Machine-learned estimates follow: all values approximate what the named method would give, and none is a calculation or measurement. Some random noise has been added.

In this work, the energy of segregation (dopant at the optimal interface site minus dopant in the semiconductor) for the S interstitial at the plane of contact between Pt2Si (ThH2 type) and Si(111) (remark: an idealized interface) at the surrogate r2SCAN level is about -0.5 eV.
With exchange and correlation described by surrogate r2SCAN, the dopant segregation energy (best interface site relative to the semiconductor interior, negative if the interface is preferred) for a single Cr interstitial at the boundary between Si(111) and a film of ScPt3 (remark: an idealized interface) is -1.6 eV.
When an extra Li atom between lattice sites placed at the amorphous Dy0.6Hf0.4O1.7-on-SiGe3(001) interface (remark: an idealized interface; a learned potential made the glass) is treated with surrogate r2SCAN, the segregation energy (dopant energy at the best interface site minus that inside the semiconductor) is about -2.74 eV.
Surrogate r2SCAN predicts the segregation energy (final minus initial energy as the dopant leaves the semiconductor interior for the best interface site) for C on a host lattice site at the interface between TiB (relaxed from COD 9008946) and Si(110) (remark: an idealized interface) to be about -0.8 eV.
For a system consisting of a single Co interstitial at the buried interface of amorphous HfO1.22N0.52-covered SiGe(001) (remark: an idealized interface; a learned potential made the glass), the surrogate r2SCAN dopant segregation energy (best interface site relative to the semiconductor interior, negative if the interface is preferred) is about -0.02 eV.
Q: What is the surrogate r2SCAN minimum segregation energy (interface minus semiconductor interior, at the most favourable site) for a single Ag interstitial at the interface of amorphous Sc0.8Y0.2O1.5 on Si(001) (remark: an idealized interface; a learned potential made the glass)? A: -1.3 eV.
Applied to substitutional Bi at the Pt2Ge/Si(111) interface (remark: an idealized interface), surrogate r2SCAN gives the interface segregation energy (lowest-energy interface site minus semiconductor bulk site) as -1.3 eV.
Turning to substitutional Mg on the Si site at the interface of amorphous Ti0.8Si0.2O2 on SiGe(001) (remark: an idealized interface; a learned potential made the glass), the surrogate r2SCAN interfacial segregation energy (energy at the preferred interface site, taking the semiconductor interior as zero) amounts to -3.1 eV.
At the surrogate r2SCAN level, the dopant segregation energy (best interface site relative to the semiconductor interior, negative if the interface is preferred) for the As_Si substitutional defect at an interface site in the Yb/Si(111) stack (remark: an idealized interface) is -1.1 eV.
